Approximate values from a learned model for possibly hypothetical materials.

At the ML-r2SCAN level, a (1 1 0)-oriented surface of NbBiOF6 (space group Aem2, #39) (from the bulk band edges) shows an IP of 9.1 eV.
According to ML-r2SCAN+U, a (0 0 1)-oriented surface of monoclinic WZnO4 (from the bulk band edges) has an IP of 8.0 eV.
According to ML-r2SCAN, SrSc6Ga3Ni2Rh (space group P4/nmm) has an elastic shear modulus of 35 GPa.
At the ML-r2SCAN+rVV10 level, a Ni(111)/Al-terminated Ti2AlC(0001) stack (remark: this method failed a lab check) shows a work of separation W_sep of 4.2 J/m².
According to ML-r2SCAN+rVV10 with HSE06 band edges, P63/mmc WS2(0001) on Cmcm Sm3TaO7(001) (remark: 4f levels left out) has a barrier height for holes going from WS2 to Sm3TaO7 of 0.7 eV.
At the ML-r2SCAN with HSE06 band edges level, an interstitial Co atom in HfNa2Si2O7 (space group P-1, #2) (in the growth that favours it most) (remark: further charges may be stable) shows an energy of defect formation with the Fermi level at the gap centre of 2.3 eV.
According to ML-r2SCAN, a (3 0 1)-oriented surface of Al4CoSc2Si2 (space group I4/mmm, #139) has a r²SCAN ΔE_ads(H) of -0.7 eV.
At the ML-r2SCAN+U+rVV10 level, FrMoBr6 (space group C2/c) shows a ΔHf of -0.9 eV per atom.
According to ML-r2SCAN, ZnAgAl3 (space group C2/m, #12) has a ΔHf of 0.0 eV per atom.
According to ML-r2SCAN, the interchange of one Ga atom and one Mn atom in GaMn (space group P4/mmm, #123) (charge: 0) has an E_f (close antisite pair) of 1.2 eV.
At the ML-r2SCAN+rVV10 level, CrY6Sb2 (space group P-62m, #189) shows an estimated band gap of 0.0 eV.
According to ML-r2SCAN, TaAl2MnLi3O7 (space group Pmma, #51) has a ΔHf of -2.7 eV per atom.
According to ML-r2SCAN, GaIn4YN6 (space group Pmc2_1, #26) has a clamped-ion dielectric permittivity ε(∞) of 7.1.
At the ML model of the study of a defect (r2SCAN+rVV10, against HSE06's band edges, with one trapped carrier's self-interaction removed) level, F replacing Se in Sr3GeSe4 (space group I-43m, #217) (remark: further charges may be stable) shows a defect formation enthalpy at mid-gap EF under the growth conditions most favourable to the defect of 1.3 eV.
At the ML-HSE06 level, BaAg2GeF8 (space group P2/m) shows an estimated band gap of 3.8 eV.
According to ML-r2SCAN, TcCaBa2O6 (space group P-1, #2) has a ΔHf of -2.7 eV per atom.